Output of a DFT surrogate (not simulated directly).

Calculations on amorphous Ni$_{0.81}$Si$_{0.12}$B$_{0.07}$ (2.232 g/cc) with ML-r²SCAN+rVV10 (remark: a learned potential made the glass) yield an elastic modulus of 145 GPa.

Calculations on TlCoInF6 [C2/c] with ML-r²SCAN+U yield a ΔE$_{f}$ of -2.44 eV per atom.

Calculations on Ba2Tl2GaSbTeS5 [P-1] with ML-r²SCAN+rVV10 (remark: without LO-TO splitting) yield a highest-frequency Γ mode without LO–TO splitting of 364 cm-1.

With ML-r2SCAN meta-GGA, we obtain for C$_{15}$H$_{9}$BrCrO$_{3}$ [P$\bar{1}$] an ε(0) of 4.07.